At the ML-r2SCAN+rVV10 level, Cu6Zn9Te2 in P-4m2 shows a figure of merit ρλ along the optimal transport axis of 13.6 ×10⁻¹⁶ Ω m².
According to ML-r2SCAN+rVV10, Sn5Te4 in R-3m, rhombohedral has a figure of merit ρλ along the optimal transport axis of 107 ×10⁻¹⁶ Ω m².
According to ML-r2SCAN, La2Rh3AuSn4 in P-31m has a figure of merit ρλ along the optimal transport axis of 11.5 ×10⁻¹⁶ Ω m².
At the ML-r2SCAN level, La16Zr3Zn6InCoPt4 in P4/mmm, tetragonal shows a figure of merit ρλ along the optimal transport axis of 20.0 ×10⁻¹⁶ Ω m².
According to ML-r2SCAN+rVV10, As2Po2Te in R-3m, rhombohedral has a figure of merit ρλ along the optimal transport axis of 318 ×10⁻¹⁶ Ω m².
According to ML-r2SCAN, HfTi2AlGe in P4/mmm, tetragonal has a figure of merit ρλ along the optimal transport axis of 16.0 ×10⁻¹⁶ Ω m².
According to ML-r2SCAN, As5Ge3 in I4/mcm, tetragonal has a figure of merit ρλ along the optimal transport axis of 20.5 ×10⁻¹⁶ Ω m².
At the ML-r2SCAN level, HfPdGa2 in P4/mmm, tetragonal shows a figure of merit ρλ along the optimal transport axis of 11.6 ×10⁻¹⁶ Ω m².
According to ML-r2SCAN, Ti2Mn2Pt2MgSn in P4/mmm, tetragonal has a figure of merit ρλ along the optimal transport axis of 16.9 ×10⁻¹⁶ Ω m².
According to ML-r2SCAN, SrLaZr4Pt2 in Cm, monoclinic has a figure of merit ρλ along the optimal transport axis of 19.0 ×10⁻¹⁶ Ω m².
According to ML-r2SCAN, Y2Ni5C3 in P4/mbm has a figure of merit ρλ along the optimal transport axis of 40.8 ×10⁻¹⁶ Ω m².
At the ML-r2SCAN level, NbSc6Mo in Amm2 shows a figure of merit ρλ along the optimal transport axis of 21.5 ×10⁻¹⁶ Ω m².